Rough figures, taken from calculations and perturbed at random

Within approximate HSE06, F on O's site next to F on O's site in HfZrO4 (Pc) (an ordered alloy) is found to have a binding energy (positive if they attract) (F_O(+1) + F_O(+1) → F_O–F_O(+2)) of -0.35 eV.

The Al-Zr pair (Al_Hf–Zr_Hf) in baddeleyite-type HfO₂ was studied in approximate HSE06, where its binding energy (positive if they attract) (between neutral defects) equals -0.32 eV.